Surrogate-model predictions for known or invented materials (not first-principles results).

At the ML-r²SCAN level, Nb₃PTe₃ (P6₃/m, hexagonal) shows an imaginary part of the relative permittivity at 633 nm of 14.
According to ML-r2SCAN+rVV10, La₈Bi₃TeSe₄ (R3̄m, rhombohedral) has an imaginary part of the relative permittivity at 633 nm of 5.
According to ML-r²SCAN, Y2Rh4SnSi3 (P-4m2) has an imaginary part of the relative permittivity at 633 nm of 15.
According to ML-r²SCAN, WGa₃ (P2/m, monoclinic) has an imaginary part of the relative permittivity at 633 nm of 20.
At the ML-r²SCAN level, BaAgGa (C2/m) shows an imaginary part of the relative permittivity at 633 nm of 15.
At the ML-r²SCAN level, Mg₈AuGa₂ (C2/m, monoclinic) shows an imaginary part of the relative permittivity at 633 nm of 34.
According to ML-r²SCAN, Zr₃TiIn₂ (P4/mmm, tetragonal) has an imaginary part of the relative permittivity at 633 nm of 20.
According to ML-r2SCAN+rVV10, Y₃Tm₂S (I4/m, tetragonal) has an imaginary part of the relative permittivity at 633 nm of 15.
At the ML-r²SCAN level, Ni₃Pd₄Pt₂₄Rh (P1̄, triclinic) shows an imaginary part of the relative permittivity at 633 nm of 24.
At the ML-r²SCAN level, Mo₃C₂ (R3̄m, rhombohedral) shows an imaginary part of the relative permittivity at 633 nm of 24.
At the ML-r²SCAN level, Y₅PtAu₄ (P4/mmm, tetragonal) shows an imaginary part of the relative permittivity at 633 nm of 5.
According to ML-r²SCAN, AgAuPd6 (P-6m2) has an imaginary part of the relative permittivity at 633 nm of 17.